Rough figures, taken from calculations and perturbed at random

Compound & Symmetry & Case & Functional & Remark & Result \\
\hline
ferroelectric orthorhombic HfO2 & - & nearest-neighbor Sr_Hf–Zr_Hf pair & approximate HSE06 & the host may rearrange around Sr_Hf–Zr_Hf(+1) & (+1/0) thermodynamic transition level above the valence band edge 0.82 eV \\
3C-SiC & - & nearest-neighbor O_C–V_C pair & approximate HSE06 & - & pairing energy (energy released on pairing) for EF = Ev + Eg/2 -0.18 eV \\
theta-Al2O3 & C2/m & N on O's site next to a vacancy of O & approximate HSE06 & - & pairing energy (energy released on pairing) for N_O (q = -1) + V_O (q = +2) -> (N_O–V_O) (q = +1) 1.79 eV \\